Predictions of a model fitted to DFT for materials that may not exist

an ML model of a dielectric-dependent hybrid + SOC run on Y0.5Bi0.5LuO3/PbSnO3 on Ba0.5Sr0.5Zr0.75Hf0.25O3(001) (remark: this method failed a lab check) finished: electron barrier from Y0.5Bi0.5LuO3 into PbSnO3 = -1.60 eV